The following values are all machine-learning estimates of the named functional's results, rather than calculations or measurements. Some random noise has been added.

Note that the ML-predicted HSE06 defect binding energy (pair and separate parts all uncharged, positive means bound) for the 1NN complex of an extra S atom between lattice sites with Sr occupying one Si site in ZrSiO4 (I41/amd) is 4.3 eV.
For the work of separation (relaxed separated slabs minus the joined interface, per unit area, with the impurity on its preferred side) of a film of Pd(111) on MoB2(10-14) (rhombohedral MoB2 structure) with 8.6 atoms of O per square nanometre at the interface (remark: this method has passed no lab check, and failed one on pairs that react), ML-predicted r2SCAN+rVV10 yields about 1.19 J/m².
The ML-predicted HSE06 prediction for the neutral-state binding energy of the first-neighbour pair formed by the Bi_Ge substitutional defect and the Zn_i defect in germanium is 0.36 eV.
For the pair binding energy (neutral charge states, negative if unbound) of the Pt_i defect directly beside the Au_i defect in TiO2 (P42/mnm), ML-predicted HSE06 yields about 1.5 eV.
For an interstitial Mn atom next to an extra Na atom between lattice sites in polar orthorhombic HfO2 (remark: all defects neutral), the pairwise binding energy at the ML-predicted HSE06 level of theory is about 1.2 eV.
The neutral complex binding energy obtained with ML-predicted HSE06 for the Mo vacancy next to the Co-on-Mo substitution in monolayer MoS2 is 0.7 eV.
This section concerns the Fe(110)/BaO-ended BaTiO3(001) (cubic perovskite structure) interface with 3.2e14 H atoms per square centimetre (remark: this method failed a lab check: a work of adhesion's change between two substrates), whose work of separation (relaxed, with the impurity staying on whichever surface gives the lower energy) in ML-predicted r2SCAN+rVV10 is about 0.53 J/m2.
Note that the ML-predicted HSE06 stepwise interstitial binding energy for Zr at an interstitial site bound to a vacancy with one C on neighbouring lattice sites in Ge (Fd-3m) (remark: all defects neutral) is about 4.70 eV.
The entry for the Sr(001)/TiC(001) (rock salt structure) stack with Mg at a coverage of 1.50 ML between the layers (remark: this method has passed no lab check, and failed one on pairs that react) records the ML-predicted r2SCAN+rVV10 relaxed separation work (lower of the values for leaving the impurity on the film or on the substrate) as 1.08 J/m2.
ML-predicted r2SCAN predicts the relaxed film-substrate work of separation for an interface holding a sheet density of 1.0e15 Al atoms per cm² between In(101) and N-ended tungsten carbide-type TaN(0001) (remark: not checked against measurements) to be 1.3 J/m2.
In the case of a layer of La(111) on a substrate of TaC(110) (rock salt structure) with Cl at 1.43 monolayer coverage sandwiched between them (remark: this method has passed no lab check, and failed one on pairs that react), the relaxed film-substrate work of separation from ML-predicted r2SCAN+rVV10 is 2.1 J/m2.
The ML-predicted r2SCAN prediction for the dopant segregation energy (best interface site relative to the semiconductor interior, negative if the interface is preferred) of an interstitial O atom sitting between the Pd film and the Si(110) surface (remark: an idealized interface) is 0.0 eV.
